Q: What does ML-r2SCAN meta-GGA give for Be5Al6Ga4B6O29 in Iba2 (remark: without LO-TO splitting)?
A: The top zone-centre optical mode is 1290 cm-1.

Task: estimate the ML-r2SCAN meta-GGA result for YCuGe2 in P4/nmm (remark: without LO-TO splitting).
Answer: top zone-centre optical mode 232 cm-1

Task: estimate the ML-r2SCAN meta-GGA result for Y6MgAg6O10 in P-1 (remark: without LO-TO splitting).
Answer: top zone-centre optical mode 594 cm-1

Q: What does ML-r2SCAN meta-GGA give for Pd5Cu5Si2 in F-43m (remark: without LO-TO splitting)?
A: The top zone-centre optical mode is 338 cm-1.

Q: What does ML-r2SCAN meta-GGA give for SrTm2TeO7 in P21 (remark: without LO-TO splitting)?
A: The top zone-centre optical mode is 768 cm-1.

Task: estimate the ML-r2SCAN+U result for Mn9(PO4)8 in P-1 (remark: without LO-TO splitting).
Answer: top zone-centre optical mode 1204 cm-1

Q: What does ML-r2SCAN meta-GGA give for YZrCl7 in P21 (remark: without LO-TO splitting)?
A: The top zone-centre optical mode is 364 cm-1.

Q: What does ML-r2SCAN meta-GGA give for GdHo3GaTe2Se2 in Immm (remark: without LO-TO splitting)?
A: The top zone-centre optical mode is 202 cm-1.

Q: What does ML-r2SCAN meta-GGA give for Na2HgSiSe4 in I-4 (remark: without LO-TO splitting)?
A: The top zone-centre optical mode is 409 cm-1.

Task: estimate the ML-r2SCAN+rVV10 result for HgAuS in C2/m (remark: without LO-TO splitting).
Answer: top zone-centre optical mode 364 cm-1

Q: What does ML-r2SCAN+rVV10 give for beta-K2SO4-type Cs2ZnCl4 (remark: without LO-TO splitting)?
A: The top zone-centre optical mode is 317 cm-1.

Q: What does ML-r2SCAN meta-GGA give for BiAsSe2S in R3m (remark: without LO-TO splitting)?
A: The top zone-centre optical mode is 267 cm-1.